Machine-learning estimates, not calculations

3C-SiC, interstitial Cl next to interstitial N by estimated HSE06 -> association energy for Cl_i(+1) + N_i(+1) → Cl_i–N_i(+2) 0.93 eV
zinc-blende ZnS, Cu on the Zn sublattice and a vacant Zn site on neighbouring sites by ML-HSE06 -> complex binding energy, Cu_Zn(-1) + v_Zn(0) → Cu_Zn–v_Zn(-1) 0.4 eV